Estimates, from a fitted model

Regarding Y0.96Zr0.04, its ML-estimated compression modulus is 38.5 GPa.
The ML-estimated bandgap of Ga0.99In0.01P is generally given as 2.39 eV.
The ML-estimated band gap of PbLuO2I is on the order of 2.97 electronvolts.
As discussed, the ML-estimated lattice thermal conductivity of Pb0.82Eu0.18Te0.45Se0.35S0.2 is 0.51 W/(m K).
Table 1. Selected properties of InBi2Se4I. ML-estimated band-gap energy: 0.98 eV
Ti2AlC0.9N0.1 is associated with an ML-estimated isotropic shear modulus of 115 GPa.
In the case of LiBeBi, the room-temperature ML-estimated band-gap energy is 0.59 electronvolts.
The ML-estimated tensile modulus of HoAl2Si2 is 97 GPa at ambient temperature.